Estimated by a model fitted to DFT

[ML-estimated HSE] α-alumina, H-Mn pair (H(i)–Mn(Al)) (remark: shallow levels aren't counted): E(0/2-) - E_VBM = 5.99 eV
[surrogate HSE] hexagonal lanthanum oxide, Li-Al pair (Li(i)–Al(La)) (remark: shallow levels aren't counted): E(0/-) - E_VBM = 5.01 eV